| Formula | Symmetry | System | Theory | κL [W m⁻¹ K⁻¹] |
|---|---|---|---|---|
| USc3O6Cl3 | P6_3/m | for T = 300 K | ML-DFT (r2SCAN) | 1.8 |
| ordered In0.875Al0.125P | F-43m | for T = 300 K | ML-r²SCAN+rVV10 | 37 |
| tellurium disulfide (TeS2) | C2 | for T = 300 K | ML-r²SCAN+rVV10 | 2.2 |
| Zn6Se7 | C2/c | at 300 K | ML-r²SCAN+rVV10 | 5 |